Estimates for ideal, clean interfaces

hexagonal TlInS₂(0001) covered by hexagonal MnAs(10-10) by ML-estimated r2SCAN+rVV10 (remark: this method failed a lab check: work of separation) -> work of separation W_sep 0.39 J m⁻²
cubic RbBr(110) covered by hexagonal MoC(10-10) by ML-estimated r2SCAN+rVV10 (remark: this method failed a lab check: work of separation) -> work of separation W_sep 0.41 J m⁻²
Li(110) on YTaO4(010) (M′-fergusonite structure) by ML-estimated r2SCAN+rVV10 (remark: this method failed a lab check: a work of adhesion's change between two substrates) -> work of separation W_sep 1.18 J m⁻²
cubic CoGa(110) covered by orthorhombic Nb₂C(011) by ML-estimated r2SCAN+rVV10 -> work of separation W_sep 2.66 J m⁻²
rhombohedral AgScO₂(01-12) covered by tetragonal MoSi₂(110) by ML-estimated r2SCAN+rVV10 (remark: this method failed a lab check: work of separation) -> work of separation W_sep 1.48 J m⁻²
Ga₂O₃(0001) (corundum structure) with an Ag(001) overlayer by ML-estimated r2SCAN+rVV10 (remark: this method failed a lab check: a work of adhesion's change between two substrates) -> work of separation W_sep 1.06 J m⁻²
tetragonal V₈N(100) covered by cubic Ni₃Si(110) by ML-estimated r2SCAN+rVV10 -> work of separation W_sep 5.53 J m⁻²
Cmcm HfGe2(001) on P-62m Pd2Si(10-10) by ML-estimated r2SCAN+rVV10 -> work of separation W_sep 2.73 J m⁻²
Fm-3m PbF2(110) on Fd-3m Gd2Sn2O7(110) by ML-estimated r2SCAN+rVV10 -> work of separation W_sep 0.84 J m⁻²
W₂C(101) (ζ-Fe2N structure) with a Ti(0001) overlayer by ML-estimated r2SCAN+rVV10 (remark: this method has passed no lab check, and failed one on pairs that react) -> work of separation W_sep 5.39 J m⁻²
cubic Rb₂Se(110) covered by cubic Mg₂Ge(110) by ML-estimated r2SCAN+rVV10 -> work of separation W_sep 0.68 J m⁻²
orthorhombic Ca₃GeO(110) covered by cubic TaC(100) by ML-estimated r2SCAN+rVV10 (remark: this method failed a lab check: work of separation) -> work of separation W_sep 1.38 J m⁻²
tetragonal PdHg(101) covered by rhombohedral Y₂C(0001) by ML-estimated r2SCAN+rVV10 -> work of separation W_sep 2.79 J m⁻²
Fm-3m TiN(100) on Pm-3m SmRh(100) by ML-estimated r2SCAN+rVV10 -> work of separation W_sep 2.8 J m⁻²
Sr-terminated SrZrO₃(010) (orthorhombic perovskite structure) with a TiAl(101) overlayer by ML-estimated r2SCAN+rVV10 (remark: this method failed a lab check: a work of adhesion's change between two substrates) -> work of separation W_sep 1.09 J m⁻²
Pnma TlAgTe(100) on Cmcm BaCu4S3(010) by ML-estimated r2SCAN+rVV10 -> work of separation W_sep 0.56 J m⁻²
cubic Cr₃Si(100) covered by trigonal IrGe₄(0001) by ML-estimated r2SCAN+rVV10 -> work of separation W_sep 3.86 J m⁻²
WB(110) (α-MoB structure) with a K(110) overlayer by ML-estimated r2SCAN+rVV10 (remark: this method has passed no lab check, and failed one on pairs that react) -> work of separation W_sep 1.18 J m⁻²
cubic AlSb(111)B covered by cubic K₂O(111) by ML-estimated r2SCAN+rVV10 -> work of separation W_sep 1.31 J m⁻²
orthorhombic ScAlN₂(100) [wurtzite (11-20)] covered by cubic Ag(100) by ML-estimated r2SCAN+rVV10 (remark: this method failed a lab check: work of separation) -> work of separation W_sep 1.23 J m⁻²
cubic Al(100) covered by hexagonal Hf₂S(0001) by ML-estimated r2SCAN+rVV10 -> work of separation W_sep 3.65 J m⁻²
hexagonal Hf(0001) covered by hexagonal WN(10-12) by ML-estimated r2SCAN+rVV10 -> work of separation W_sep 5.44 J m⁻²
ZrO₂(001) (tetragonal zirconia structure) with a Tl(0001) overlayer by ML-estimated r2SCAN+rVV10 (remark: this method failed a lab check: a work of adhesion's change between two substrates) -> work of separation W_sep 0.47 J m⁻²
rhombohedral LaAlO₃(11-20) covered by TiSi₂(021) [Cmcm] by ML-estimated r2SCAN+rVV10 (remark: this method failed a lab check: work of separation) -> work of separation W_sep 1.39 J m⁻²
cubic ZnSe(100) covered by cubic YSe(100) by ML-estimated r2SCAN+rVV10 (remark: this method failed a lab check: work of separation) -> work of separation W_sep 1.01 J m⁻²
orthorhombic Sr₂Nb₂O₇(010) covered by cubic ScRh₃(100) by ML-estimated r2SCAN+rVV10 (remark: this method failed a lab check: work of separation) -> work of separation W_sep 1.51 J m⁻²
Fm-3m Pb(111) on Pm-3m TiRe(100) by ML-estimated r2SCAN+rVV10 -> work of separation W_sep 2.81 J m⁻²
Fm-3m Pt(111) on P21/m ZrTe3(001) by ML-estimated r2SCAN+rVV10 -> work of separation W_sep 1.51 J m⁻²
cubic Ba₂MgWO₆(111) covered by tetragonal Sn(100) by ML-estimated r2SCAN+rVV10 (remark: this method failed a lab check: work of separation) -> work of separation W_sep 0.8 J m⁻²
rhombohedral SnSb₂Te₄(0001) covered by orthorhombic Ag₃PS₄(010) by ML-estimated r2SCAN+rVV10 -> work of separation W_sep 0.28 J m⁻²
cubic Mo(110) covered by cubic MgAg(110) by ML-estimated r2SCAN+rVV10 -> work of separation W_sep 2.96 J m⁻²
tetragonal Sr₄P₂O(001) covered by tetragonal TiAl₃(001) by ML-estimated r2SCAN+rVV10 (remark: this method failed a lab check: work of separation) -> work of separation W_sep 1.02 J m⁻²